{"compound": "tetragonal LaSi2Ni6IrRh10", "space_group": "P4/mmm", "method": "ML-DFT-r2SCAN", "plasma frequency [eV]": 3.37}
{"compound": "hexagonal La3Ge5", "space_group": "P-62m", "method": "ML-DFT-r2SCAN", "plasma frequency [eV]": 2.63}
{"compound": "orthorhombic Sc3Nb2Cu2B4", "space_group": "Pmmm", "method": "ML-DFT-r2SCAN", "plasma frequency [eV]": 3.20}
{"compound": "tetragonal Ru2OsO6", "space_group": "P42/mnm", "method": "ML-r²SCAN, from the Fermi surface", "mean plasma frequency [eV]": 2.47}
{"compound": "Ba5Hg2Sb4O2", "space_group": "C2/m", "method": "ML-r²SCAN+rVV10", "plasma frequency [eV]": 0.58}
{"compound": "orthorhombic Pd5Zn3", "space_group": "Cmmm", "method": "ML-DFT-r2SCAN", "plasma frequency [eV]": 5.31}
{"compound": "orthorhombic Sr6Pd2Ga", "space_group": "Fmmm", "method": "ML-r²SCAN+rVV10", "plasma frequency [eV]": 2.81}
{"compound": "rhombohedral Y3Nb4Zn3Pd5Pt18", "space_group": "R-3m", "method": "ML-DFT-r2SCAN", "plasma frequency [eV]": 2.70}